Machine-learning estimates, not calculations

estimated r2SCAN+rVV10 run on cubic NdCd(100)/orthorhombic calcium chloride (110) stack (remark: this method failed a lab check: work of separation) finished: interface separation energy = 0.57 J/m^2
estimated r2SCAN+rVV10 run on cubic copper(111)/cubic TmIn₃(110) stack finished: interface separation energy = 2.29 J/m^2
estimated r2SCAN+rVV10 run on tetragonal Nb₅Ge₃(101)/monoclinic titanium monoxide (001) stack finished: interface separation energy = 2.66 J/m^2
estimated r2SCAN+rVV10 run on orthorhombic tungsten ditelluride (001)/cubic silver(100) stack finished: interface separation energy = 0.85 J/m^2
estimated r2SCAN+rVV10 run on cubic iridium(100)/orthorhombic dinickel germanide (001) stack finished: interface separation energy = 4.56 J/m^2
estimated r2SCAN+rVV10 run on hexagonal trititanium aluminide (0001)/rhombohedral MgAl₂Se₄(0001) stack (remark: this method failed a lab check: work of separation) finished: interface separation energy = 0.75 J/m^2
estimated r2SCAN+rVV10 run on rhombohedral LaCuO₃(011̄2)/cubic scandium arsenide (100) stack finished: interface separation energy = 4.5 J/m^2
estimated r2SCAN+rVV10 run on orthorhombic dysprosium chloride (010)/cubic lead fluoride (110) stack finished: interface separation energy = 0.21 J/m^2
estimated r2SCAN+rVV10 run on cubic scandium dodecaboride (111)/cubic YAg(111) stack finished: interface separation energy = 3.83 J/m^2
estimated r2SCAN+rVV10 run on cubic niobium(110)/cubic calcium selenide (100) stack (remark: this method failed a lab check: work of separation) finished: interface separation energy = 1.1 J/m^2
estimated r2SCAN+rVV10 run on Pna21 BiInO3(010) on F-43m Li2AgSb(110) finished: interface separation energy = 0.88 J/m^2
estimated r2SCAN+rVV10 run on orthorhombic tantalum monoboride (111)/cubic ScPt(110) stack finished: interface separation energy = 3.69 J/m^2